Formula  Symmetry  Case  Theory  Remark  Transition level above valence band (0/-1) [eV]
BeGeN2  Pna2_1  Li_Be center  ML-r²SCAN with HSE06 band edges  further charges may be stable  0.74
GaSc3O6  R-3  Rh_Ga center  ML-DD-RSH-CAM  further charges may be stable  5.49
Mg4P6N12Se  P-1  Se_Mg center  ML-DD-RSH-CAM  further charges may be stable  3.64
Ca2Ta2O7  C2/m  W on Ta's site  ML-r²SCAN with HSE06 band edges  further charges may be stable  5.28